Approximate values from a learned model for known or invented materials (not simulated directly):

Q: What does ML-DFT (r2SCAN) give for v$_\text{S}$ (q = 0) in ordered ZnTe$_{0.75}$S$_{0.25}$ [Pmm2, #25]?
A: The change of the net moment by a vacancy is -0.001 μB.

Q: What does ML-DFT (r2SCAN) give for Zr$_{4}$PtGa [P4/mcc, #124]?
A: The daylight through a 10 nm film is 25.4 %.